Surrogate-model predictions for possibly hypothetical materials (not calculations)

Bi2 Ga1 Zr6 (space group P6̄2m, #189) / ML-r²SCAN (remark: probably metallic, and in good metals electrons carry most of the heat) / minimum lattice thermal conductivity κ_min 0.680 W/(m K)
Mg3 Mo1 Nb2 Pd4 Si4 Ti3 (space group Amm2, #38) / ML-r²SCAN (remark: probably metallic, and in good metals electrons carry most of the heat) / minimum lattice thermal conductivity κ_min 1.16 W/(m K)
Al2 Pd5 Sc1 (space group I4/mmm, #139) / ML-r²SCAN (remark: probably metallic, and in good metals electrons carry most of the heat) / minimum lattice thermal conductivity κ_min 1.02 W/(m K)
Hf1 Rh4 Sc2 Y1 (space group R3̄m, #166) / ML-r²SCAN (remark: probably metallic, and in good metals electrons carry most of the heat) / minimum lattice thermal conductivity κ_min 0.637 W/(m K)
C1 Hf2 Zn2 (space group R3̄m, #166) / ML-r²SCAN (remark: probably metallic, and in good metals electrons carry most of the heat) / minimum lattice thermal conductivity κ_min 0.781 W/(m K)
H10 N2 O2 Si12 (space group P2₁, #4) / ML-r2SCAN+rVV10 / minimum lattice thermal conductivity κ_min 0.96 W/(m K)
Co4 Ir1 Sc5 (space group P4mm, #99) / ML-r²SCAN (remark: probably metallic, and in good metals electrons carry most of the heat) / minimum lattice thermal conductivity κ_min 1.03 W/(m K)
Cr1 Sb1 Se1 (space group P2₁3, #198) / ML-r²SCAN / minimum lattice thermal conductivity κ_min 0.731 W/(m K)
Ga2 O5 Sr2 (space group P2₁/c, #14) / ML-r²SCAN / minimum lattice thermal conductivity κ_min 0.99 W/(m K)
SrBi2 (space group P21/m) / ML-r2SCAN+rVV10 (remark: probably metallic, and in good metals electrons carry most of the heat) / minimum lattice thermal conductivity κ_min 0.312 W/(m K)
Cu3Ni2N7 (space group Cmc21) / ML-r2SCAN+U / minimum lattice thermal conductivity κ_min 1.33 W/(m K)
Al3 Cu1 Sc3 Si2 (space group P6̄2m, #189) / ML-r²SCAN (remark: probably metallic, and in good metals electrons carry most of the heat) / minimum lattice thermal conductivity κ_min 1.38 W/(m K)
Rh1 S4 Sb1 (space group C2/m, #12) / ML-r2SCAN+rVV10 / minimum lattice thermal conductivity κ_min 0.684 W/(m K)
PdInTe4 (space group P2/m) / ML-r2SCAN+rVV10 (remark: probably metallic, and in good metals electrons carry most of the heat) / minimum lattice thermal conductivity κ_min 0.386 W/(m K)
Ca1 Ga1 Mg2 (space group Cmcm, #63) / ML-r²SCAN (remark: probably metallic, and in good metals electrons carry most of the heat) / minimum lattice thermal conductivity κ_min 0.771 W/(m K)
AuSO₄ (gold(II) sulfate) (space group C2/c, #15) / ML-r²SCAN / minimum lattice thermal conductivity κ_min 0.539 W/(m K)
C15 Laves phase CeIr₂ / ML-r²SCAN (remark: probably metallic, and in good metals electrons carry most of the heat) / minimum lattice thermal conductivity κ_min 0.709 W/(m K)
Au1 Ba2 Si3 (space group Fmmm, #69) / ML-r²SCAN (remark: probably metallic, and in good metals electrons carry most of the heat) / minimum lattice thermal conductivity κ_min 0.630 W/(m K)
SrSn2GeC3O4 (space group P-6m2) / ML-r²SCAN / minimum lattice thermal conductivity κ_min 0.732 W/(m K)
Ba3 N4 Y2 (space group Pnna, #52) / ML-r²SCAN / minimum lattice thermal conductivity κ_min 0.583 W/(m K)
Ag6 F12 In1 (space group R3̄, #148) / ML-r²SCAN (remark: probably metallic, and in good metals electrons carry most of the heat) / minimum lattice thermal conductivity κ_min 0.622 W/(m K)
Au1 Ba2 Ga3 (space group P6̄m2, #187) / ML-r²SCAN (remark: probably metallic, and in good metals electrons carry most of the heat) / minimum lattice thermal conductivity κ_min 0.391 W/(m K)
Cd2 O1 Sc2 (space group P4/nmm, #129) / ML-r2SCAN+rVV10 (remark: probably metallic, and in good metals electrons carry most of the heat) / minimum lattice thermal conductivity κ_min 0.771 W/(m K)
O3 Sb1 Tl2 (space group C2/m, #12) / ML-r²SCAN / minimum lattice thermal conductivity κ_min 0.390 W/(m K)